* Zn3O(SO4)2 (P21/m), Li on Zn's site, in the growth that favours it most: ML-r2SCAN with HSE06 band edges (remark: further charges may be stable) formation energy with the Fermi level at midgap 0.07 eV
* B$_3$Be$_2$Cu$_3$Te$_8$ (#81), $\mathrm{H_{i}}$ center: an ML model of the study of a defect (r2SCAN+rVV10, against HSE06's band edges) (remark: further charges may be stable) defect formation energy for a midgap Fermi level, minimized over the allowed atomic chemical potentials 1.01 eV
* NiO$_8$Zn$_7$ (#8), $\mathrm{Zn_{Ni}}$ center, under the most favorable growth conditions for the defect: ML-r2SCAN with HSE06 band edges (remark: further charges may be stable) formation energy with the Fermi level at midgap -0.05 eV
* Zn2TiO4 (Imma), interstitial H: an ML model of the study of a defect (r2SCAN, against HSE06's band edges, with one trapped carrier's self-interaction removed) (remark: further charges may be stable) defect formation energy for a midgap Fermi level, minimized over the allowed atomic chemical potentials 0.18 eV